Estimates only: a machine-learned model predicted what each named method would give, and no value below is a calculation or measurement. Some random noise has been added.

Result for a pair of adjacent defects in SiGe comprising a single Zr atom replacing Ge and Ru substituting for Si, ML-estimated HSE06 level, neutral complex binding energy: about 1.68 eV.
In ML-estimated HSE06, the pair binding energy (neutral charge states, negative if unbound) associated with the first-neighbour pair formed by Au substituting for Si and one C atom in place of a host Si atom in Si (Fd-3m) is about -0.1 eV.
The neutral complex binding energy that ML-estimated HSE06 assigns to hexagonal La2O3 with the Ti_i defect sitting right next to one F atom in an interstitial position is 4.1 eV.
Note on the Li interstitial immediately neighbouring the Sc interstitial in silicon (remark: all defects neutral): binding energy with ML-estimated HSE06 is about 0.8 eV.
Estimated neutral-pair binding energy for a complex of an interstitial N atom and one B atom in an interstitial position at nearest-neighbour separation in anatase TiO2 (ML-estimated HSE06): 3.58 eV.
Property: pair binding energy (neutral charge states, negative if unbound); system: a complex of an extra Ta atom between lattice sites and Nb at an interstitial site at nearest-neighbour separation in SiGe, ordered as zinc blende (the real alloy is random); ML-estimated HSE06 value: 1.09 eV.
The ML-estimated HSE06 number for the trap binding energy (last interstitial only, all species neutral, positive if trapped) of the complex formed when a single H interstitial joins the vacancy-centred Mg4V cluster in germanium is about 2.7 eV.
Q: What is the ML-estimated r2SCAN segregation energy (dopant energy at the best interface site minus that inside the semiconductor) for the Ta5B6 (relaxed from COD 1511648)/Si(110) interface with a single Ta interstitial (remark: an idealized interface)? A: -2.2 eV.
As for one Cd atom in place of a host Si atom next to the W interstitial in SiC (P63mc), the binding energy (separated minus paired, all defects neutral) with ML-estimated HSE06 comes out at 3.6 eV.
In this work, the energy of segregation (dopant at the optimal interface site minus dopant in the semiconductor) for Si on the Ge sublattice at the Ge(001) face beneath a layer of Rh (fcc) (remark: an idealized interface) at the ML-estimated r2SCAN level is -1.04 eV.
According to ML-estimated r2SCAN, the interfacial dopant segregation energy for Ag at an interstitial site at the plane of contact between PdGe and Si(001) (remark: an idealized interface) equals -1.9 eV.
The value we adopt for the ML-estimated r2SCAN film-substrate work of separation (including relaxation, with the impurity remaining on the surface where it is more stable) of a film of W(110) on B-ended ScB2(11-21) (aluminium diboride structure) with O at 0.58 monolayer coverage at the interface (remark: not checked against measurements) is 1.78 J/m2.
What does ML-estimated HSE06 give for the pair binding energy of a single Si atom replacing Ti immediately neighbouring P substituting for Ti in anatase TiO2 (remark: all defects neutral)? 0.3 eV.
Applied to Mn at an interstitial site in the first coordination shell of a single Pt interstitial in Ge, ML-estimated HSE06 gives the pair binding energy (energy of the isolated neutral defects minus that of the neutral pair) as about 1.3 eV.
For a pair of adjacent defects in wurtzite GaN comprising an interstitial Ti atom and substitutional Ru on the Ga site, ML-estimated HSE06 gives the defect-pair binding energy (all species neutral, positive for attraction) as 1.9 eV.
ML-estimated HSE06 puts the pair binding energy (energy of the isolated neutral defects minus that of the neutral pair) for substitutional Si on the N site and W on the B sublattice in adjacent positions in the BN (P63/mmc) lattice at about 1.97 eV.
Method: ML-estimated HSE06; property: defect binding energy (pair and separate parts all uncharged, positive means bound); structure: an extra Zr atom between lattice sites and an interstitial Hf atom on neighbouring sites in CeO2 (Fm-3m); value: about 0.1 eV.
Entry for Ni occupying one Al site next to the Na_i defect in AlAs (F-43m): ML-estimated HSE06 neutral-pair binding energy (positive when the pair is more stable than its separate neutral parts) = 0.77 eV.
